Within ML-r²SCAN+rVV10 with HSE06 band edges, orthorhombic Mo₂C(101) on top of cubic SnF₃(100) (remark: this method failed a lab check) is found to have a φBn of 1.18 eV. P-3m1 HfTe2(0001) on P-3m1 ZrS2(0001) was studied in ML-r²SCAN+rVV10 with HSE06 band edges (remark: this method failed a lab check), where its φBn equals 0.28 eV. Within ML-r²SCAN+rVV10 with HSE06 band edges, fcc Pt(100) on top of rhombohedral CaMgC₂O₆(101̄4) (remark: this method failed a lab check) is found to have a φBn of 3.81 eV. Within ML-r²SCAN+rVV10 with HSE06 band edges, trigonal SiTe₂(101̄0) on top of cubic Cu₃VS₄(110) (remark: this method failed a lab check) is found to have a φBn of 1.36 eV.